Output of a DFT surrogate for real and hypothetical materials

Crystal & Theory & Remark & ΔE$_{v}$ (first layer relative to the second layer) [eV] \\
\hline
β-Al0.25In0.5Ga1.25O3/β-Al1.5In0.5O3 on β-AlIn0.25Ga0.75O3(010) & an ML model of a dielectric-dependent hybrid with spin–orbit coupling & this method failed a lab check & 0.40 \\
AgTa$_{0.25}$Nb$_{0.75}$O$_{3}$–SrHfO$_{3}$ heterointerface, coherently strained to (001)-oriented PbZr$_{0.25}$Hf$_{0.75}$O$_{3}$ & an ML model of a dielectric-dependent hybrid with spin–orbit coupling & this method failed a lab check & 1.18 \\
BaHf$_{0.75}$Ge$_{0.25}$O$_{3}$–PbZr$_{0.75}$Sn$_{0.25}$O$_{3}$ heterointerface, coherently strained to (001)-oriented SrTiO$_{3}$ & an ML model of a dielectric-dependent hybrid with spin–orbit coupling & this method failed a lab check & -1.06 \\
SrHfO$_{3}$–LaScO$_{3}$ heterointerface, coherently strained to (001)-oriented CaZr$_{0.5}$Sn$_{0.5}$O$_{3}$ & an ML model of a dielectric-dependent hybrid with spin–orbit coupling & this method failed a lab check & -0.55 \\